Output of a DFT surrogate for possibly hypothetical materials (not simulated directly)

ML-r2SCAN+rVV10 predicts that Sr₃SnSeS₃ (space group I4̄2d, No. 122) has an effective mass (holes) of 0.282 m_e.

ML-r2SCAN, quasi-harmonic to first order predicts that Cu₆Pd₅ (space group C2/c, No. 15) has an αV/3 at 300 K (r2SCAN) of 13.9 10⁻⁶/K.

ML-r2SCAN meta-GGA predicts that amorphous Hf₃Si₅Se₂ (remark: a learned potential made the glass) has a static relative permittivity of 16.4.

ML-r2SCAN+rVV10 predicts that silver niobate (AgNbO₃) (space group P4mm, No. 99) (remark: without LO-TO splitting) has a highest-frequency Γ mode without LO–TO splitting of 829 cm^-1.

ML-r2SCAN+rVV10 predicts that Ba₂AuP₂(511̄) (space group C2/m, No. 12) has a surface formation energy of 0.72 J m⁻².

ML-r2SCAN with HSE06 band edges predicts that nitrogen-site carbon in calcium nitride fluoride (Ca₂NF) (space group Fd3̄m, No. 227) (in the growth that favours it most) (remark: further charges may be stable) has a midgap formation energy of 2.22 eV.

ML-r2SCAN meta-GGA gives V in dilute solid solution in niobium (Nb) (space group P6₃/mmc, No. 194) a dissolution energy from the elemental solute of 0.24 eV.

ML-r2SCAN+rVV10 predicts that amorphous aluminum-boron-hydrogen (82 at.% Al, 15 at.% B and 3 at.% H, mass density 2.071 g cm⁻³) (remark: a learned potential made the glass) has an elastic modulus of 95 GPa.